Estimates, from a fitted model

# ML-estimated formation enthalpy [eV per atom]; ML-estimated highest phonon frequency ω_max [cm⁻¹]
Sc3AlCo4O3 -1.71 528
H2Cu 0.13 1763
Mn2Co -0.12 302
Li5Re3C2O16 -1.91 1466
Rb8BeSi3F22 -3.38 837
TbAlP2O6 -3.05 1077
K2Gd3Fe5S13 -1.29 402
CaF12P2 -3.09 927
LiAl2 -0.11 370
Cu2S5 -0.11 493
H8I2MnO4 -1.01 3115
CdSnSe3 -0.51 227
V3B4AsO16 -2.31 1298
Ti2MnN3 -1.41 559
RbHS -0.90 2468
Pr4Cd3O9 -2.76 564